Estimates for ideal, clean interfaces

ML-estimated r²SCAN+rVV10 predicts that CsCl-type TbZn(110) covered by trigonal Ti<sub>3</sub>O(10-11) has a work of separation of 3 J/m². ML-estimated r²SCAN+rVV10 predicts that P-6m2 WC(10-11) on I4/mcm Zr2Ni(211) has a work of separation of 4.4 J/m². ML-estimated r²SCAN+rVV10 predicts that NbC(001) with an Ir(111) overlayer (remark: this method has passed no lab check, and failed one on pairs that react) has a work of separation of 3.5 J/m². ML-estimated r²SCAN+rVV10 predicts that ZrSi2 (010) on a Cu2ZnGeS4 (001) substrate (remark: this method failed a lab check: work of separation) has a work of separation of 2 J/m². ML-estimated r²SCAN+rVV10 predicts that Zr-terminated SrZrO<sub>3</sub>(010) with an Al(001) overlayer (remark: this method failed a lab check: a work of adhesion's change between two substrates) has a work of separation of 1.2 J/m². ML-estimated r²SCAN+rVV10 gives hexagonal Mg(10-11) covered by orthorhombic Hf<sub>3</sub>AlN(001) a work of separation of 2.5 J/m². ML-estimated r²SCAN+rVV10 predicts that monoclinic Nb<sub>2</sub>O<sub>5</sub>(001) covered by monoclinic MgV<sub>2</sub>O<sub>6</sub>(001) has a work of separation of 1.2 J/m². ML-estimated r²SCAN+rVV10 predicts that trigonal GeO<sub>2</sub>(10-11) covered by tetragonal Nb<sub>5</sub>Si<sub>3</sub>(110) (remark: this method failed a lab check: work of separation) has a work of separation of 3.4 J/m². ML-estimated r²SCAN+rVV10 predicts that Fm-3m Pb(100) on I4/mmm TiAl3(101) has a work of separation of 1.8 J/m². ML-estimated r²SCAN+rVV10 predicts that fluorite-type DyH<sub>2</sub>(111) covered by A15 Cr<sub>3</sub>Si(111) has a work of separation of 3.1 J/m². ML-estimated r²SCAN+rVV10 gives tetragonal InGaAs<sub>2</sub>(001) [zincblende (100)] covered by orthorhombic VB(010) (remark: this method failed a lab check: work of separation) a work of separation of 2.7 J/m². ML-estimated r²SCAN+rVV10 predicts that orthorhombic CrSBr(001) covered by tetragonal PdHg(111) (remark: this method failed a lab check: work of separation) has a work of separation of 0.4 J/m².